Ag2Cu(CO3)2 (P21) was studied in ML-r2SCAN shifted to the HSE06 gap, where its long-wavelength birefringence equals 0.21.
Within ML-r2SCAN shifted to the HSE06 gap, LiSr3SbO6 (R-3c) is found to have a long-wavelength birefringence of 0.007.
Within ML-r2SCAN shifted to the HSE06 gap + spin-orbit coupling, KCs3Br4 (Cmmm) is found to have a long-wavelength birefringence of 0.0011.
Ge13H14C5Cl4O7 (P-1) was studied in ML-r2SCAN+rVV10 shifted to the HSE06 gap, where its long-wavelength birefringence equals 0.07.
Sr2Mg2P3 (C2/m) was studied in ML-r2SCAN+rVV10 shifted to the HSE06 gap, where its long-wavelength birefringence equals 0.13.
PbBeCaO4 (Cm) was studied in ML-r2SCAN shifted to the HSE06 gap + spin-orbit coupling, where its long-wavelength birefringence equals 0.08.
Within ML-r2SCAN shifted to the HSE06 gap + spin-orbit coupling, K3TaPo3S (R3m) is found to have a long-wavelength birefringence of 0.23.
Within ML-r2SCAN shifted to the HSE06 gap, RbPuPO6 (P-6m2) is found to have a long-wavelength birefringence of 0.11.
Br6H8N2O4 (P-1) was studied in ML-r2SCAN+rVV10 shifted to the HSE06 gap, where its long-wavelength birefringence equals 0.4.
CuCaV2O7 (Pnma) was studied in ML-r2SCAN shifted to the HSE06 gap, where its long-wavelength birefringence equals 0.13.
Within ML-r2SCAN shifted to the HSE06 gap, PaO(AsO4) (C2/c) is found to have a long-wavelength birefringence of 0.10.
Within ML-r2SCAN+rVV10 shifted to the HSE06 gap, NpSc2PaTl4Se8 (Pnma) is found to have a long-wavelength birefringence of 0.11.
(PaO2)2(S3O10) (Cc) was studied in ML-r2SCAN+rVV10 shifted to the HSE06 gap, where its long-wavelength birefringence equals 0.05.
SrNi2Sn2O7 (I4/mmm) was studied in ML-r2SCAN+U shifted to the HSE06 gap, where its long-wavelength birefringence equals 0.012.
Within ML-r2SCAN shifted to the HSE06 gap, K3Ta3O6(FeO3)2 (P-62m) is found to have a long-wavelength birefringence of 0.03.
NaTl4Cl5 (C2/m) was studied in ML-r2SCAN+rVV10 shifted to the HSE06 gap, where its long-wavelength birefringence equals 0.03.
MgGa2S4 (I-4) was studied in ML-r2SCAN shifted to the HSE06 gap, where its long-wavelength birefringence equals 0.015.
Sr6Sn8MoS13 (Imma) was studied in ML-r2SCAN+rVV10 shifted to the HSE06 gap, where its long-wavelength birefringence equals 0.22.
Within ML-r2SCAN shifted to the HSE06 gap, RbNaTc3Cl9 (Cm) is found to have a long-wavelength birefringence of 0.13.
Within ML-r2SCAN+rVV10 shifted to the HSE06 gap, EuIF (Pnma) is found to have a long-wavelength birefringence of 0.05.
La3SbO7 (P-1) was studied in ML-r2SCAN shifted to the HSE06 gap, where its long-wavelength birefringence equals 0.023.
Within ML-r2SCAN shifted to the HSE06 gap, NaLiBeF4 (Cmcm) is found to have a long-wavelength birefringence of 0.005.
Within ML-r2SCAN+rVV10 shifted to the HSE06 gap, C11H17MnCl2O3 (Fdd2) is found to have a long-wavelength birefringence of 0.05.
WGeSe2O2 (P3m1) was studied in ML-r2SCAN shifted to the HSE06 gap + spin-orbit coupling, where its long-wavelength birefringence equals 0.7.
NH4SnCl3 (R3) was studied in ML-r2SCAN shifted to the HSE06 gap, where its long-wavelength birefringence equals 0.026.
Within ML-r2SCAN shifted to the HSE06 gap, KCa3N2H (Pnma) is found to have a long-wavelength birefringence of 0.06.
Within ML-r2SCAN shifted to the HSE06 gap, Ra3Ti4Ta4O21 (I-4m2) is found to have a long-wavelength birefringence of 0.05.
Cs5Sc2In3Se10O40 (C2/m) was studied in ML-r2SCAN shifted to the HSE06 gap, where its long-wavelength birefringence equals 0.016.
NH4NaSO4·2H2O (P212121) was studied in ML-r2SCAN+rVV10 shifted to the HSE06 gap, where its long-wavelength birefringence equals 0.014.
Within ML-r2SCAN shifted to the HSE06 gap, Rb2LiSnOF5 (I4mm) is found to have a long-wavelength birefringence of 0.05.
PdInF5 (Immm) was studied in ML-r2SCAN shifted to the HSE06 gap, where its long-wavelength birefringence equals 0.07.
AgSbP2S6 (C2) was studied in ML-r2SCAN+rVV10 shifted to the HSE06 gap, where its long-wavelength birefringence equals 0.3.